Estimated by a model fitted to DFT

ML-estimated r²SCAN+rVV10 run on tetragonal InGaSb2(001) [zincblende (100)]/orthorhombic RuAs2(101) stack finished: work of separation per unit area = 1.64 J m-2
ML-estimated r²SCAN+rVV10 run on interface between Fe(110) and Al-terminated 211 MAX-type Ti2AlN(0001) (remark: this method has passed no lab check, and failed one on pairs that react) finished: interface separation energy = 3.92 J m-2
ML-estimated r²SCAN+rVV10 run on orthorhombic Nb3B4(001)/tetragonal WSi2(001) stack finished: work of separation per unit area = 4.98 J m-2
ML-estimated r²SCAN+rVV10 run on cubic TiRu(100)/tetragonal HfO2(100) stack (remark: this method failed a lab check: work of separation) finished: work of separation per unit area = 2.18 J m-2
ML-estimated r²SCAN+rVV10 run on cubic MgRh2O4(100)/tetragonal Cu2HgSiTe4(001) stack finished: work of separation per unit area = 1.5 J m-2
ML-estimated r²SCAN+rVV10 run on Fm-3m CaF2(111) on F-43m GaN(111)B finished: work of separation per unit area = 1.17 J m-2
ML-estimated r²SCAN+rVV10 run on fcc Ni(100)/L12 ScRh3(110) stack finished: work of separation per unit area = 3.94 J m-2
ML-estimated r²SCAN+rVV10 run on cubic NiAl(111)/cubic BAs(111)B stack (remark: this method failed a lab check: work of separation) finished: work of separation per unit area = 3.18 J m-2
ML-estimated r²SCAN+rVV10 run on tetragonal TaO2(110)/hexagonal TaB2(10-12) stack finished: work of separation per unit area = 2.1 J m-2
ML-estimated r²SCAN+rVV10 run on B2 ErMg(111)/body-centered tetragonal In(101) stack finished: work of separation per unit area = 2.37 J m-2
ML-estimated r²SCAN+rVV10 run on hexagonal CdSe(11-20)/cubic ZrO2(110) stack finished: work of separation per unit area = 0.64 J m-2
ML-estimated r²SCAN+rVV10 run on interface between Ir(001) and N-terminated antiperovskite-type Ti3AlN(001) (remark: this method has passed no lab check, and failed one on pairs that react) finished: interface separation energy = 5.05 J m-2
ML-estimated r²SCAN+rVV10 run on hexagonal Pt2Ge(10-11)/monoclinic ScNbO4(11-1) stack (remark: this method failed a lab check: work of separation) finished: work of separation per unit area = 1.06 J m-2
ML-estimated r²SCAN+rVV10 run on hexagonal MoS2(0001)/cubic BP(111)A stack finished: work of separation per unit area = 1.04 J m-2
ML-estimated r²SCAN+rVV10 run on P6/mmm NdGa2(10-11) on C2/m Ni3Sn4(001) finished: work of separation per unit area = 2.02 J m-2
ML-estimated r²SCAN+rVV10 run on orthorhombic Cu2GeTe3(010)/orthorhombic BaPdS2(110) stack (remark: this method failed a lab check: work of separation) finished: work of separation per unit area = 0.63 J m-2
ML-estimated r²SCAN+rVV10 run on cubic NiAl(110)/fcc Ac(111) stack finished: work of separation per unit area = 2.3 J m-2
ML-estimated r²SCAN+rVV10 run on trigonal GeO2(10-10)/wurtzite-derived Zn2PN3(100) stack finished: work of separation per unit area = 2.41 J m-2
ML-estimated r²SCAN+rVV10 run on P63/mmc Sr(10-10) on P42/mnm RuIn3(001) (remark: this method failed a lab check: work of separation) finished: work of separation per unit area = 1.76 J m-2
ML-estimated r²SCAN+rVV10 run on fcc Al(111)/orthorhombic Pd2B(101) stack finished: work of separation per unit area = 2.76 J m-2
ML-estimated r²SCAN+rVV10 run on fcc Pb(110)/orthorhombic Cs2P3(001) stack (remark: this method failed a lab check: work of separation) finished: work of separation per unit area = 0.28 J m-2
ML-estimated r²SCAN+rVV10 run on interface between Al3Sc(111) and ZrO2(210) (polar orthorhombic hafnia type) (remark: this method failed a lab check: a work of adhesion's change between two substrates) finished: interface separation energy = 1.42 J m-2
ML-estimated r²SCAN+rVV10 run on tetragonal MgSiAs2(001)/cubic ZnGa2O4(100) stack finished: work of separation per unit area = 2.94 J m-2
ML-estimated r²SCAN+rVV10 run on orthorhombic PdSi(011)/hexagonal BaAgP(10-10) stack (remark: this method failed a lab check: work of separation) finished: work of separation per unit area = 1.23 J m-2